# ML estimates for known or invented materials (not first-principles results)

[ML-r2SCAN] orthorhombic TiIn2Sn (Pmma): plasma energy ħω_p = 3.74 eV
[ML-r2SCAN] HfZrSc2SbAs (I4mm): plasma energy ħω_p = 3.46 eV
[ML-r2SCAN] orthorhombic Ni2ZnGa (Pmm2): plasma energy ħω_p = 6.29 eV
[ML-r2SCAN] W3C2 (Pm): plasma energy ħω_p = 3.97 eV
[ML-r2SCAN] orthorhombic NbV4Ga (Cmmm): plasma energy ħω_p = 2.79 eV
[ML-r2SCAN] monoclinic La2CuCoN (P21/m): plasma energy ħω_p = 2.19 eV
[ML-r2SCAN] rhombohedral Hf2WCr3 (R-3m): plasma energy ħω_p = 3.31 eV
[ML-r2SCAN] tetragonal MgGe2Cu2 (P4/mbm): plasma energy ħω_p = 5.71 eV